Machine-learning estimates, not calculations

ML-r2SCAN+rVV10 predicts that Fm-3m CdO(100) on Ibam Ba2ZnAs2(010) has an interfacial work of separation of 0.8 J m-2.
ML-r2SCAN+rVV10 gives a film of V(110) on rock salt-type TiC(001) (remark: this method has passed no lab check, and failed one on pairs that react) an interfacial work of separation of 4.3 J m-2.
ML-r2SCAN+rVV10 gives P63/mmc CuScO2(10-10)/Ama2 Sr2SnS4(010) an interfacial work of separation of 0.5 J m-2.
ML-r2SCAN+rVV10 gives I4/mmm SrGa4(101)/P63/mmc WS2(0001) (remark: this method failed a lab check: work of separation) an interfacial work of separation of 0.8 J m-2.